crystal & symmetry & functional & result \\
\hline
hexagonal Sc2Ni3Si & P63/mmc & ML-r²SCAN & resistivity–mean free path product (ρλ) 18 ×10⁻¹⁶ Ω m² \\
trigonal Lu3Sc5HfO14 & P321 & ML-r²SCAN & valence-band hole effective mass within the ab plane 8 m0 \\